Machine-learning estimates, not calculations

Crystal; Method; Remark; Work of separation [J/m²]
PtSb(10-10) [P6₃/mmc] on a RbLuO₂(0001) [R-3m] substrate; ML-r2SCAN+rVV10; this method failed a lab check: work of separation; 0.55
Li₃P(10-10) [P6₃/mmc] on a LiCoO₂(10-14) [R-3m] substrate; ML-r2SCAN+rVV10; -; 0.82
P4/mmm Sr2Nb5O9(001) on Pm-3m HfRu(100); ML-r2SCAN+rVV10; -; 2.48
Pd₃B(001) [Pnma] on a SiC(110) [F-43m] substrate; ML-r2SCAN+rVV10; this method failed a lab check: work of separation; 3.4
I4/mcm CoSn2(110) on Fm-3m Mg2Ge(110); ML-r2SCAN+rVV10; this method failed a lab check: work of separation; 1.45
Ge(110) [Fd-3m] on a SrSe(100) [Fm-3m] substrate; ML-r2SCAN+rVV10; -; 0.48
ZrGe(110) [Pnma] on a TbNiSb(110) [F-43m] substrate; ML-r2SCAN+rVV10; this method failed a lab check: work of separation; 2.02
ScPt(110) [Pm-3m] on a LaSn₃(110) [Pm-3m] substrate; ML-r2SCAN+rVV10; -; 2.05
P-3m1 PtTe2(0001) on Fddd RuAl2(001); ML-r2SCAN+rVV10; this method failed a lab check: work of separation; 1.2
Tm(0001) [P6₃/mmc] on a CuInS₂(101) [I-42d] substrate; ML-r2SCAN+rVV10; this method failed a lab check: work of separation; 2.94
Ti₃Al(10-10) [P6₃/mmc] on a MoO₂(100) [P4₂/mnm] substrate; ML-r2SCAN+rVV10; -; 4.21
Cu(100) [Fm-3m] on a Te₂SO₇(010) [Pmn2₁] substrate; ML-r2SCAN+rVV10; this method failed a lab check: work of separation; 0.38
SrHg(111) [Pm-3m] on a LaRu₂(111) [Fd-3m] substrate; ML-r2SCAN+rVV10; -; 2.02
CrN(100) [Fm-3m] on an YCuO₂(11-22) [P6₃/mmc] substrate; ML-r2SCAN+rVV10; -; 1.92
CuPd(110) on a CdF₂(110) (fluorite type) substrate; ML-r2SCAN+rVV10; this method failed a lab check: a work of adhesion's change between two substrates; 1.2
NbAs(103) [I4₁md] on a Li₂Te(111) [Fm-3m] substrate; ML-r2SCAN+rVV10; this method failed a lab check: work of separation; 0.57
Im-3m Nb(110) on Pm-3m TmTl(110); ML-r2SCAN+rVV10; -; 2.83
Ir(110) [Fm-3m] on a TaN(11-20) [P-62m] substrate; ML-r2SCAN+rVV10; -; 3.14
C2/m Nb2Se(100) on P-4m2 HgCdTe2(100) [zincblende (110)]; ML-r2SCAN+rVV10; this method failed a lab check: work of separation; 1.09
Pd₁₃Te₃(100) [Fd-3m] on a MoSi₂(001) [I4/mmm] substrate; ML-r2SCAN+rVV10; -; 3.84
NbN(100) [Fm-3m] on a ThNi₂(10-10) [P6/mmm] substrate; ML-r2SCAN+rVV10; -; 2.9
Fd-3m LaMg2(100) on Fd-3m TiW(100) [bcc (100)]; ML-r2SCAN+rVV10; -; 2.49
I4/m Ti4O5(001) on P63/mmc Mg(0001); ML-r2SCAN+rVV10; -; 1.04
Al(111) [Fm-3m] on an YbPd(110) [Pm-3m] substrate; ML-r2SCAN+rVV10; -; 2.28